Machine-learning estimates, not calculations

compound  system  functional  binding energy (positive if they attract) (Bi_C(+2) + Ga_Si(0) → Bi_C–Ga_Si(+2)) [eV]
4H-silicon carbide  Bi–Ga complex (Bi_C–Ga_Si)  ML-estimated HSE06  1.24